| Crystal | Symmetry | Case | Theory | Remark | Result |
|---|---|---|---|---|---|
| Hf$_2$TaAl$_2$VO$_{12}$ | P2/c, #13 | - | ML-r2SCAN | - | electronic dielectric permittivity ε$_{el}$ (r2SCAN meta-GGA) 5.2 |
| Li$_2$ZnMnO$_4$ | P-1, #2 | - | ML-HSE06 | - | high-frequency dielectric constant ε$_∞$ 4.6 |
| Ba$_7$Na$_6$Al$_2$AgP$_9$ | Cm, #8 | - | ML-r2SCAN | - | electronic dielectric permittivity ε$_{el}$ (r2SCAN meta-GGA) 7.3 |
| interface between AgMg(110) and zirconium silicate (100) | - | - | ML-r²SCAN+rVV10 | this method failed a lab check | ideal work of separation (W$_{sep}$) 1.0 J/m2 |
| ZnMoO$_4$ | I4$_1$/amd, #141 | - | ML-r²SCAN+U | - | bulk elastic modulus 93 GPa |
| CaSB$_4$ | P6/mmm, #191 | (30-31) face | ML-r2SCAN | - | E$_{vac}$ − E$_F$ 3.4 eV |
| HfW$_2$(100) (Fd-3m) on an AlInAs$_2$(100) (P-4m2) [zincblende (110)] substrate | - | - | ML-r²SCAN+rVV10 | this method failed a lab check | separation work 3.2 J/m2 |
| Al$_4$Zn$_3$GeAu$_{18}$ | P4/mmm, #123 | - | ML-r2SCAN | - | intraband plasma frequency 6.2 eV |
| amorphous Ti60Al22B18 | - | - | ML-r2SCAN | a learned potential made the glass | formation energy relative to the pure elements -0.3 eV atom⁻¹ |
| Bi$_2$RhIrSe$_2$ | P2$_1$, #4 | - | ML-r²SCAN+rVV10 | - | conduction-band effective mass 0.7 mₑ |
| Cs$_3$SbS$_4$ | Cmc2$_1$, #36 | - | ML-HSE06 | - | high-frequency dielectric constant ε$_∞$ 3.4 |
| ScNiGa$_2$ deposited on gallium nitride (000-1) | - | - | ML-r²SCAN with HSE06 band edges | this method failed a lab check | φ$_{Bn}$ 0.7 eV |
| P | Cmce, #64 | single aluminum impurity atom | ML-r²SCAN+rVV10 | - | E$_{sol}$ relative to the pure solute element 0.4 eV |
| glassy SiBiCaON (24.4 at.% Si, 11.8 at.% Bi, 4.5 at.% Ca, 35.6 at.% O and 23.7 at.% N) | - | - | ML-r²SCAN with HSE06's shift | a learned potential made the glass; this method failed a lab check | estimated Tauc optical gap 3.5 eV |
| MnIrSi$_3$ | Pbcn, #60 | (010) face | ML-r2SCAN | - | surface energy per unit area 2.0 J/m2 |
| RbBiO$_3$ | C2/m, #12 | - | ML-r2SCAN | - | low-frequency dielectric constant 10 |
| MoSiP2S | P3m1 | - | ML-r2SCAN | - | estimated E$_g$ 0.7 eV |
| glassy hafnium aluminum lutetium oxide (Hf$_{0.55}$Al$_{0.25}$Lu$_{0.2}$O$_{1.775}$) | - | - | ML-r2SCAN | a learned potential made the glass | static relative permittivity ε$_r$ 16 |
| Pd$_2$Pt$_4$In$_2$B | P4/nmm, #129 | (111) face | ML-r2SCAN | - | surface energy per unit area 1.4 J/m2 |
| MgCu$_2$(100) (Fd-3m)/NaInSe$_2$(10-11) (R-3m) | - | - | ML-r²SCAN+rVV10 with HSE06 band edges | this method failed a lab check | φ$_{Bn}$ 0.0 eV |
| α-W | - | single hafnium impurity atom | ML-r2SCAN | - | E$_{sol}$ relative to the pure solute element -0.2 eV |
| KCr27S42 | P-3 | K migration by the vacancy mechanism, path: the easiest | ML-r²SCAN on a learned potential's paths | - | migration energy ΔE$_m$ 1.2 eV |
| Co2Si on Ga2AsP(110) | - | - | ML-r2SCAN | - | interfacial energy 1.5 J/m2 |
| Ti$_9$N$_{10}$ | Cmmm, #65 | - | ML-r2SCAN | - | estimated E$_g$ 0.0 eV |